Throughout this document, values are a machine-learned model's estimates of what the named functional would produce, not calculations or measurements. Some random noise has been added.

The table lists the surrogate r2SCAN segregation energy per dopant atom for Al substituting for Si at the plane of contact between ZrVSi and Si(110) (remark: an idealized interface) as -2.01 eV.
Note that the surrogate r2SCAN dopant segregation energy (positive if the dopant prefers the semiconductor interior to every interface site) for one Fe atom in an interstitial position at the boundary between SiGe(110) and a film of RuO2 (rutile type) (remark: an idealized interface) is -2.5 eV.
Going by surrogate HSE06, the pairwise binding energy for the O vacancy adjacent to a single Ni atom replacing Sn in rutile SnO2 (remark: all defects neutral) should be 2.1 eV.
The surrogate HSE06 binding energy (neutral pair relative to its separate neutral parts, positive if bound) for a vacancy on the Si sublattice immediately neighbouring a single Al atom replacing Zr in ZrSiO4 (I41/amd) is 1.5 eV.
According to surrogate HSE06, the binding energy (energy released when two neutral defects form a neutral pair) for the nearest-neighbour configuration of one vanadium atom in place of a host Si atom and Cd substituting for Si in SiGe equals 1.2 eV.
Note on In(101) on La-ended X1 oxyorthosilicate-type La2SiO5(010) with Si at a dose of 2.4e14 cm^-2 trapped beneath the film (remark: not checked against measurements): interfacial work of separation with surrogate r2SCAN is 0.7 J/m².
Entry for Sb(0001) on TaN-ended ε-TaN-type TaN(11-21) with C at a dose of 1.1e15 cm^-2 where the two meet (remark: this method has passed no lab check, and failed one on pairs that react): surrogate r2SCAN+rVV10 separation energy per unit area (after relaxation, impurity kept on the side that minimizes the energy) = 0.37 J/m2.
For the centre in TiO2 (P42/mnm) resulting from the capture of the F interstitial by a single O vacancy, we find the surrogate HSE06 pair binding energy (energy of the isolated neutral defects minus that of the neutral pair) to be 6.0 eV.
Surrogate HSE06 predicts the binding energy (energy released when two neutral defects form a neutral pair) for a complex of Li at a site normally held by Sn and interstitial Au at nearest-neighbour separation in SnO (P4/nmm) to be 1.0 eV.
Turning to Pt(001) on orthorhombic perovskite-type NaTaO3(120) with 1/2 ML of Cl between them (remark: this method failed a lab check: a work of adhesion's change between two substrates), the surrogate r2SCAN+rVV10 relaxed work of separation amounts to about 0.5 J/m2.
